Estimates for ideal, clean interfaces

Within ML-r2SCAN+rVV10, tetragonal PdHg(101)/tetragonal CdZnTe2(001) [zincblende (100)] (remark: this method failed a lab check: work of separation) is found to have a work of separation of 0.8 J/m².

Within ML-r2SCAN+rVV10, tetragonal HfSiO4(100)/orthorhombic SrCO3(001) is found to have a work of separation of 0.6 J/m².

cubic Co(110)/cubic C(111) was studied in ML-r2SCAN+rVV10 (remark: this method failed a lab check: work of separation), where its work of separation equals 4.2 J/m².

Within ML-r2SCAN+rVV10, I41/amd YSi2(101) on Fd-3m HfMo2(100) is found to have a work of separation of 4 J/m².